At the ML-r²SCAN+rVV10 level, TlSn2F5 [I4/mcm] shows a shear sound velocity of 1.46 km s⁻¹.